* K₂BeSiS₄ (C2/c, no. 15), cadmium-on-sulfur substitution (Cd_S), in the growth that favours it most: ML-r2SCAN with HSE06 band edges (remark: further charges may be stable) formation energy with Fermi level at valence band top (charge +2) -1.01 eV
* lanthanum aluminum nitride (LaAl₃N₄) (Cm, no. 8), nitrogen interstitial (Nᵢ), in the growth that favours it most: ML-r2SCAN with HSE06 band edges (remark: further charges may be stable) formation energy with Fermi level at valence band top (charge +2) 0.38 eV
* scandium oxide (Sc₂O₃) (Pbcn, no. 60), nitrogen-on-oxygen substitution (N_O), in the growth that favours it most: ML-r2SCAN with HSE06 band edges (remark: further charges may be stable) formation energy with Fermi level at valence band top (charge +2) -0.95 eV
* barium zirconium sulfide (BaZrS₃) (Pnma, no. 62), nitrogen-on-sulfur substitution (N_S), in the growth that favours it most: ML-r2SCAN+rVV10 with HSE06 band edges (remark: further charges may be stable) formation energy with Fermi level at valence band top (charge +2) 0.73 eV
* CaB₂C₂ (I4/mcm, no. 140), silicon-on-calcium substitution (Si_Ca), in the growth that favours it most: ML-r2SCAN with HSE06 band edges (remark: further charges may be stable) formation energy with Fermi level at valence band top (charge +2) 1.97 eV
* Ba₃SeO₂ (Pmn2₁, no. 31), selenium interstitial (Seᵢ), in the growth that favours it most: ML-r2SCAN+rVV10 with HSE06 band edges (remark: further charges may be stable) formation energy with Fermi level at valence band top (charge +2) 1.33 eV
* Sr2YTaO6 (P21/c), N on O's site, in the growth that favours it most: ML-r2SCAN with HSE06 band edges (remark: further charges may be stable) formation energy with Fermi level at valence band top (charge +2) -1.60 eV
* gallium aluminum nitride (Ga₃AlN₄) (Cm, no. 8), nitrogen vacancy defect (Vac_N), in the growth that favours it most: ML-r2SCAN with HSE06 band edges (remark: further charges may be stable) formation energy with Fermi level at valence band top (charge +2) -0.68 eV
* lithium tantalum oxide (LiTaO₃) (R3̄, no. 148), oxygen interstitial (Oᵢ), in the growth that favours it most: ML-r2SCAN with HSE06 band edges (remark: further charges may be stable) formation energy with Fermi level at valence band top (charge +2) -0.02 eV
* P₂Te₂Se₉ (Cc, no. 9), selenium vacancy defect (Vac_Se), in the growth that favours it most: ML-r2SCAN with HSE06 band edges (remark: further charges may be stable) formation energy with Fermi level at valence band top (charge +2) -0.18 eV
* gallium oxide (GaO) (C2/m, no. 12), nitrogen-on-oxygen substitution (N_O), in the growth that favours it most: ML-r2SCAN+rVV10 with HSE06 band edges (remark: further charges may be stable) formation energy with Fermi level at valence band top (charge +2) 1.82 eV
* M-type HoTaO₄, tantalum interstitial (Taᵢ), in the growth that favours it most: ML-r2SCAN with HSE06 band edges (remark: further charges may be stable) formation energy with Fermi level at valence band top (charge +2) -3.05 eV
* RbLiHfF6 (P-31c), S on F's site, in the growth that favours it most: ML-r2SCAN with HSE06 band edges (remark: further charges may be stable) formation energy with Fermi level at valence band top (charge +2) -4.05 eV
* Al₃InGeAs₄ (P1, no. 1), arsenic-on-aluminum antisite (As_Al), in the growth that favours it most: ML-r2SCAN with HSE06 band edges (remark: further charges may be stable) formation energy with Fermi level at valence band top (charge +2) 0.85 eV
* Al₂SiO₅ (P1̄, no. 2), carbon-on-oxygen substitution (C_O), in the growth that favours it most: ML-r2SCAN with HSE06 band edges (remark: further charges may be stable) formation energy with Fermi level at valence band top (charge +2) -0.52 eV
* Nd₂CuSbO₇ (P1̄, no. 2), neodymium vacancy defect (Vac_Nd), in the growth that favours it most: ML-r2SCAN with HSE06 band edges (remark: further charges may be stable) formation energy with Fermi level at valence band top (charge +2) 3.62 eV
* Cu3TaSe4 (Cmc21), Cu on Ta's site, in the growth that favours it most: ML-r2SCAN with HSE06 band edges (remark: further charges may be stable) formation energy with Fermi level at valence band top (charge +2) 1.20 eV
* Sb2TeSe2 (R3m), interstitial Se, in the growth that favours it most: ML-r2SCAN+rVV10 with HSE06 band edges (remark: further charges may be stable) formation energy with Fermi level at valence band top (charge +2) 1.67 eV
* In2TeS (R3m), V on Te's site, in the growth that favours it most: ML-r2SCAN with HSE06 band edges (remark: further charges may be stable) formation energy with Fermi level at valence band top (charge +2) 2.27 eV
* calcium gallium oxide (CaGa₂O₄) (P2₁/c, no. 14), iron-on-gallium substitution (Fe_Ga), in the growth that favours it most: ML-r2SCAN with HSE06 band edges (remark: further charges may be stable) formation energy with Fermi level at valence band top (charge +2) -2.22 eV
* magnesium scandium gallium nitride (Mg₃ScGaN₄) (P4̄m2, no. 115), nitrogen interstitial (Nᵢ), in the growth that favours it most: ML-r2SCAN with HSE06 band edges (remark: further charges may be stable) formation energy with Fermi level at valence band top (charge +2) 1.61 eV
* CdSi2O5 (P-1), N on O's site, in the growth that favours it most: ML-r2SCAN with HSE06 band edges (remark: further charges may be stable) formation energy with Fermi level at valence band top (charge +2) 0.99 eV
* strontium aluminum phosphide (Sr₃Al₂P₄) (C2/c, no. 15), carbon-on-phosphorus substitution (C_P), in the growth that favours it most: ML-r2SCAN with HSE06 band edges (remark: further charges may be stable) formation energy with Fermi level at valence band top (charge +2) 2.11 eV
* magnesium tungsten oxide (MgWO₄) (P2/c, no. 13), tungsten-on-magnesium antisite (W_Mg), in the growth that favours it most: ML-r2SCAN with HSE06 band edges (remark: further charges may be stable) formation energy with Fermi level at valence band top (charge +2) -5.24 eV